# Output of a DFT surrogate (not calculations)

With ML-r²SCAN, we obtain for non-crystalline Si-La-O (cation ratio Si:La = 79:21) (remark: a learned potential made the glass) a predicted gap with tail states of 4.53 eV.

With ML-HSE06, we obtain for amorphous Si90Al6Y4 oxynitride with 14% N (remark: a learned potential made the glass) a predicted gap with tail states of 5.04 eV.